Learned estimates of DFT results for possibly hypothetical materials

ML-HSE06 + SOC run on Cd0.125Mg0.875S/GaAs0.5625P0.4375 interface (substrate: Ge(110)) (remark: this method failed a lab check) finished: hole barrier from the first layer into the second = -2.25 eV
ML-HSEsol run on hexagonal AcMg3Sb3 (No. 194) finished: electronic permittivity = 10.0
ML-r2SCAN with HSE06 band edges run on ZrZn2 contact to Ge (111) (remark: this method failed a lab check) finished: electron barrier = 0.45 eV
ML-HSE06 hybrid DFT run on monoclinic SrC2O5 (No. 7) (remark: without LO-TO splitting) finished: highest zone-center phonon frequency = 1723 cm-1